The following values are all machine-learning estimates of the named functional's results, rather than calculations or measurements. Some random noise has been added.

Next is a complex of C substituting for O and an interstitial Zn atom (C(O)–Zn(i)) in beta-Ga2O3, where ML-estimated HSE06 puts the association energy for neutral pair from neutral constituents (isolated defects minus complex) at about 1.89 eV.
The ML-estimated r2SCAN result for the segregation energy (minimum dopant energy over interface sites minus its energy within the semiconductor) of an extra hydrogen atom between lattice sites at the interface of Si (100) with an overlayer of alpha-FeSi2 (tetragonal) (remark: an idealized interface) is -2.3 eV.
System: the V3Si/Ge (110) heterointerface hosting the Li_i defect (remark: an idealized interface); functional: ML-estimated r2SCAN; segregation energy (negative when the best interface site is more stable than a site inside the semiconductor): -1.4 eV.
The entry for Nb (110) on ζ-Fe2N-type V2C (111) with 7.8 atoms of sulfur per square nanometre between them (remark: not checked against measurements) records the ML-estimated r2SCAN relaxed separation work as 1.8 J/m^2.
Method: ML-estimated HSE06; property: pair binding energy (neutral pair from neutral constituents, energy cost of separating the pair); structure: Ag on Ge's site next to F on Ge's site in diamond-cubic Ge (Fd-3m); value: 1.7 eV.
For the binding energy (neutral defects, > 0 is attractive) of C on Sb's site next to Te on Sb's site in zinc-blende GaSb (F-43m), ML-estimated HSE06 yields 1.0 eV.
The relaxed work of separation (impurity left on the energetically preferred surface) that ML-estimated r2SCAN+rVV10 assigns to Sn (100) bonded to C49-type HfSi2 (111) with 3.5e14 atoms/cm² of oxygen in between (remark: this method has passed no lab check, and failed one on pairs that react) is 0.8 J/m^2.
Note on a zirconium–antimony defect pair (Zr_{Ge}–Sb_{Ge}) in diamond-cubic Ge (No. 227): binding energy (positive if they attract) (between neutral defects) with ML-estimated HSE06 is 1.3 eV.
Evaluating the relaxed work of adhesion for NiAl (110) on rhombohedral perovskite-type LaAlO3 (10-10) with chlorine at a dose of 1.1e15 cm^-2 trapped beneath the film (remark: this method failed a lab check: a work of adhesion's change between two substrates) with ML-estimated r2SCAN+rVV10 gives about 0.6 J/m^2.
Going by ML-estimated HSE06, the binding energy (positive if they attract) (between neutral defects) for Se on O's site next to interstitial Al in MgO (Fm-3m) should be 0.3 eV.
When platinum at an interstitial site placed at the Ti5Si3-on-Ge (110) interface (remark: an idealized interface) is treated with ML-estimated r2SCAN, the segregation energy is -2.5 eV.
When a nearest-neighbor Ni_Si–Se_Si pair in silicon (Si) is treated with ML-estimated HSE06, the binding energy (positive if they attract) (between neutral defects) is about 2.2 eV.
